the a-SiO2/protactinium oxide/a-HfO2 heterostructure was studied in ML-r²SCAN (remark: a learned potential made the glass; this method failed a lab check; the HfO2 is largely crystalline), where its threshold-voltage change (ΔV_TH) equals -0.213 V.

Within ML-r²SCAN, monoclinic Ge2MgSiSeS3 (Cm) is found to have a conduction-band effective mass of 0.39 m₀.